Surrogate-model predictions

Task: estimate the estimated HSE06 result for a nearest-neighbor pair of a Sc_Hf substitution and phosphorus at an oxygen site in o-HfO2 (Pca21) (remark: shallow levels aren't counted).
Answer: 0/-2 charge-state transition energy above the VBM 2.92 eV